Approximate values from a learned model for materials that may not exist (not calculations).

## ML InSe/Pt (110) interface
ML-r2SCAN+rVV10 results
unrelaxed work of separation: 1.31 J/m²

## ML SnO/Au (111) interface
ML-r2SCAN+rVV10 results
unrelaxed work of separation: 1.12 J/m²

## monolayer GaS on 1T-TaSe2
ML-r2SCAN+rVV10 results
unrelaxed work of separation: 0.26 J/m²

## ML phosphorene/Re (0001) interface
ML-r2SCAN+rVV10 results
unrelaxed work of separation: 3.81 J/m²

## monolayer SnS on Pb(100)
ML-r2SCAN+rVV10 results
unrelaxed work of separation: 0.44 J/m²

## ML GaTe/PtTe2 interface
ML-r2SCAN+rVV10 results
unrelaxed work of separation: 0.24 J/m²

## monolayer BiOBr on Sn(101)
ML-r2SCAN+rVV10 results
unrelaxed work of separation: 0.26 J/m²

## ML PtS2/TiC (100) interface
ML-r2SCAN+rVV10 results
unrelaxed work of separation: 0.69 J/m²

## ML SnSe/IrO2 (110) interface
ML-r2SCAN+rVV10 results
unrelaxed work of separation: 2.49 J/m²

## monolayer SnO on Co(10-10)
ML-r2SCAN+rVV10 results
unrelaxed work of separation: 1.62 J/m²

## ML GeSe/Nb (110) interface
ML-r2SCAN+rVV10 results
unrelaxed work of separation: 4.53 J/m²

## ML phosphorene/WSi2 (110) interface
ML-r2SCAN+rVV10 results
unrelaxed work of separation: 1.93 J/m²